YOF (0001) (R-3m)/Rb<sub>2</sub>TeCl<sub>6</sub> (111) (Fm-3m) heterostructure by ML-r2SCAN+rVV10 with HSE06 band edges -> valence-band offset (YOF minus Rb<sub>2</sub>TeCl<sub>6</sub>) -0.44 eV